{"compound": "amorphous In64Zn15Ti11Al10 oxide", "method": "ML-r2SCAN meta-GGA", "remark": "a learned potential made the glass", "static dielectric constant": 16.4}
{"compound": "amorphous B59Mg35Pb6 oxide", "method": "ML-r2SCAN meta-GGA", "remark": "a learned potential made the glass", "static dielectric constant": 7.06}
{"compound": "Ge32Sb49Si19 glass", "method": "ML-r2SCAN meta-GGA", "remark": "a learned potential made the glass", "static dielectric constant": 25.3}
{"compound": "60Bi2O3-40In2O3 glass (mol%)", "method": "ML-r2SCAN meta-GGA", "remark": "a learned potential made the glass", "static dielectric constant": 21.7}